Estimated by a model fitted to DFT

Compound & Symmetry & Case & Functional & Result \\
\hline
monoclinic HfO$_{2}$ & - & molybdenum–potassium complex (Mo$_{\mathrm{Hf}}$–K$_{\mathrm{i}}$) & estimated HSE & pair binding energy (E$_{F}$ at the CBM, isolated defects minus complex) 1.03 eV \\
α-quartz SiO$_{2}$ & - & calcium–beryllium complex (Ca$_{\mathrm{Si}}$–Be$_{\mathrm{i}}$) & ML-HSE & pair binding energy (E$_{F}$ at the CBM, isolated defects minus complex) 1.02 eV \\
4H-SiC & P6$_{3}$mc & hafnium–silicon complex (Hf$_{\mathrm{Si}}$–Si$_{\mathrm{i}}$) & surrogate HSE & pair binding energy ((Hf$_{\mathrm{Si}}$-Si$_{\mathrm{i}}$)$^{2-}$ formed from Hf$_{\mathrm{Si}}^{0}$ + Si$_{\mathrm{i}}^{2-}$, isolated defects minus complex) 0.97 eV \\